| Compound | Space group | Method | R(633 nm) [%] |
|---|---|---|---|
| monoclinic In₂Al₅ | #15 | ML-r2SCAN | 91.0 |